1. Na2SiO3 [Cmc21]: ML-r2SCAN Eg (r2SCAN, no SOC) 4.65 eV
2. PbSr6O8 [Fm-3m]: ML-r2SCAN Eg (r2SCAN, no SOC) 2.11 eV
3. LiPSe2 [Cc]: ML-r2SCAN Eg (r2SCAN, no SOC) 1.09 eV
4. Rb2Cd2Te2O7 [P-31m]: ML-r2SCAN Eg (r2SCAN, no SOC) 3.60 eV
5. Ba3Ag3InSe6 [Cmc21]: ML-r2SCAN Eg (r2SCAN, no SOC) 1.19 eV
6. YGeO3 [P41212]: ML-r2SCAN Eg (r2SCAN, no SOC) 4.13 eV
7. Na8In8S19 [Cm]: ML-r2SCAN Eg (r2SCAN, no SOC) 1.80 eV
8. CdZnSeS [P-1]: ML-r2SCAN Eg (r2SCAN, no SOC) 1.61 eV
9. AlCr2VS6 [R3m]: ML-r2SCAN Eg (r2SCAN, no SOC) 0.52 eV
10. Rb2WS4 [Pnma]: ML-r2SCAN Eg (r2SCAN, no SOC) 2.12 eV
11. C17H14N2O3 [P-1]: ML-r2SCAN Eg (r2SCAN, no SOC) 2.53 eV
12. YBr3 [R-3]: ML-r2SCAN Eg (r2SCAN, no SOC) 4.33 eV